At the ML-HSE06 level, Zr12Zn3MoO24 (P213) shows an electronic dielectric constant of 5.44. According to ML-r²SCAN, LiCaPO4 (P61) has a high-frequency dielectric constant ε∞ (r2SCAN) of 2.65. According to ML-HSE06, CuMg(SO4)2 (P21/c) has an electronic dielectric constant of 2.73. At the ML-r²SCAN and r²SCAN+rVV10 level, Rb3AuSn4 (Pmmn) shows an electronic dielectric constant of 9.6. According to ML-HSE06, KBeBO3 (P-1) has an electronic dielectric constant of 2.41. According to ML-HSE06, Ba2Ni4GeSeO11 (P-3m1) has an electronic dielectric constant of 3.79. At the ML-r²SCAN level, K2Li4Gd2Cu2O9 (P21/c) shows a high-frequency dielectric constant ε∞ (r2SCAN) of 4.75. According to ML-r²SCAN, NaYS2 (R-3m) has a high-frequency dielectric constant ε∞ (r2SCAN) of 4.74. According to ML-r²SCAN, Ag2MoO4 (Fddd) has a high-frequency dielectric constant ε∞ (r2SCAN) of 4.48. At the ML-r²SCAN level, Be(NO3)F (R32) shows a high-frequency dielectric constant ε∞ (r2SCAN) of 2.11. At the ML-r²SCAN and r²SCAN+rVV10 level, Ba3TaAs3O (Pnma) shows an electronic dielectric constant of 6.90. At the ML-HSE06 level, La2Fe3RhO9 (Pnma) shows an electronic dielectric constant of 5.92. At the ML-HSE06 level, CdGaIBr4 (C2/m) shows an electronic dielectric constant of 3.54. According to ML-r²SCAN, Sr4AgAuN2 (R-3m) has a high-frequency dielectric constant ε∞ (r2SCAN) of 12.3. According to ML-HSE06, ZnInGaTe2S2 (P1) has an electronic dielectric constant of 6.89. According to ML-r²SCAN, ordered Ba0.5Sr0.5ZrRh2O6 (R-3m) has an electronic dielectric constant of 6.19. At the ML-r²SCANh level, BiV3O9 (P-62m) shows an electronic dielectric constant of 4.01. At the ML-r²SCAN and r²SCAN+rVV10 level, Y3CoO6 (Cmc21) shows an electronic dielectric constant of 4.48. At the ML-HSE06, on the structure from r²SCAN level, NiAs2O6 (R3) shows an electronic dielectric constant of 3.80. According to ML-HSE06, ScAgSnS3 (P-3) has an electronic dielectric constant of 8.8. At the ML-r²SCAN level, C15H14FNO2 (C2) shows a high-frequency dielectric constant ε∞ (r2SCAN) of 2.77. According to ML-r²SCAN and r²SCAN+rVV10, KTbSe2 (R-3m) has an electronic dielectric constant of 5.10. According to ML-HSE06, RaSrCaWO6 (Cm) has an electronic dielectric constant of 3.91. According to ML-r²SCAN, PbSn3O5 (P-1) has an electronic dielectric constant of 6.10.